# Output of a DFT surrogate for known or invented materials (not first-principles results)

We ran ML-DFT (r2SCAN) on Cu2MgIn2S5 [C2221] (temperature: 300) and found that its mean lattice thermal conductivity with one isotope of each element at 300 K by the Boltzmann equation in r2SCAN is 5.9 W/(m K).
When a-Ge–Te–Se (40 at.% Ge, 30 at.% Te and 30 at.% Se) is calculated with ML-r2SCAN with HSE06's shift (remark: a learned potential made the glass; this method failed a lab check), the estimated Tauc gap is 0.69 eV.
We ran ML-r2SCAN+rVV10 on Sr (111) on NbN (110) (rock salt type) (remark: this method failed a lab check) and found that its work of separation is 2.21 J/m².
When the P(Si) defect in MgMn2Cu6Si3Se12 [Pmn21] (at the chemical potential limit most favorable to the defect) is calculated with ML-r2SCAN with HSE06 band edges (remark: further charges may be stable), the formation energy with Fermi level in mid gap is 1.58 eV.